These calculated values have been blurred a little, so none is exact

* hexagonal BN, C_B-Si_B pair: approximate HSE06 binding energy evaluated at the conduction band's bottom 0 eV
* monoclinic HfO2, W-on-Hf substitution next to a single H interstitial: approximate HSE06 (remark: some electrons of W_Hf–H_i(-3) may be the host's own) fixed-charge binding energy for W_Hf(-1) + H_i(-1) + e⁻ → W_Hf–H_i(-3) 0.73 eV
* hexagonal La2O3, Y occupying one La site directly beside the N-on-O substitution: approximate HSE06 (remark: the host may rearrange around N_O–Y_La(+5); N_O–Y_La(+5) may not be converged; the host may rearrange around N_O(+7); N_O(+7) may not be converged) binding energy evaluated at the host's own trapped hole's level -0.04 eV
* monoclinic ZrO2, nearest-neighbor pair of nitrogen at an oxygen site and substitutional magnesium on the zirconium sublattice: approximate HSE06 (remark: the host may rearrange around N_O(+3)) energy lowering upon pairing, Mg_Zr(0) + N_O(+3) → Mg_Zr–N_O(+3) 3.89 eV
* zincite (ZnO), Sn on the Zn site next to a V_Zn vacancy: approximate HSE06 binding energy with pair and constituents neutral 4.9 eV
* wurtzite GaN in P63mc, B at a Ga site next to S in place of one N atom: approximate HSE06 binding energy when E_F lies at mid-gap 0.97 eV
* α-Al2O3, Ge on Al's site next to Hf on Al's site: approximate HSE06 (remark: some electrons of Ge_Al–Hf_Al(-4) may be the host's own; Ge_Al–Hf_Al(-4) may not be converged; the host may rearrange around Ge_Al–Hf_Al(-4); some electrons of Ge_Al(-3) may be the host's own) stabilization energy of the pair in Ge_Al(-3) + Hf_Al(-1) → Ge_Al–Hf_Al(-4) 1.42 eV